Machine-learning estimates, not calculations

We ran ML-predicted HSE on a N–Co defect pair (N_O–Co_i) in monoclinic HfO2 and found that its Eb (isolated defects minus complex) for Fermi level at the host's own trapped hole's level is -2.47 eV.